Machine-learning estimates, not calculations

HfO2 [Pca21], 1NN complex of W substituting for Hf with one Si atom in place of a host O atom by ML-HSE06 → binding energy associated with Si_O(+4) + W_Hf(+2) → Si_O–W_Hf(+6) -0.08 eV
theta-Al2O3, P_O-O_i complex by ML-estimated HSE06 → complex binding energy, P_O(+2) + O_i(0) → P_O–O_i(+2) 3.93 eV
zinc-blende aluminum arsenide, complex formed by a substitutional phosphorus impurity at the aluminum site and a vanadium interstitial defect by ML-predicted HSE06 → binding energy of the complex (positive if bound) for P_Al^{0} + vanadium_i^{0} + e⁻ ⇌ (P_Al-vanadium_i)^{-} 1.07 eV
germanium, first-neighbour pair formed by one In atom in place of a host Ge atom and Al substituting for Ge by ML-HSE06 → binding energy (positive if they attract) (Al_Ge(-1) + In_Ge(-1) + 2 h⁺ → Al_Ge–In_Ge(0)) -0.12 eV
bixbyite In2O3, Ti_In-K_i pair by surrogate HSE06 → binding energy (positive if they attract) (between neutral defects) -0.19 eV
zinc-blende InP, complex of Zr replacing an In atom and an In vacancy by ML-HSE06 → pair binding energy at total charge -1 0.77 eV
Si-I, interstitial N next to interstitial Si by ML-predicted HSE06 → energy gain upon N_i(-1) + Si_i(0) → N_i–Si_i(-1) 2.8 eV
alpha-quartz SiO2 [P3221], nearest-neighbour pair of Na substituting for Si and substitutional Nb on the Si site by estimated HSE06 → binding energy (positive if they attract) (Fermi level at the valence band's top) 0.18 eV
wurtzite GaN, one P atom in place of a host N atom next to La occupying one Ga site by ML-HSE06 → reaction energy gain for La_Ga(0) + P_N(0) → La_Ga–P_N(0) -0.38 eV